| compound | method | remark | result |
|---|---|---|---|
| a-N0.6Ge0.4O2.3 on a GaAs substrate | ML-r2SCAN with hybrid band edges | a learned potential made the glass; this method failed a lab check | electron barrier 1.8 eV |
| Al0.375Ga0.625As0.5P0.5/Ge heterojunction, strained to Si0.25Ge0.75 (001) | ML-HSE06 with spin–orbit coupling | this method failed a lab check | electron barrier from the first layer into the second -0.1 eV |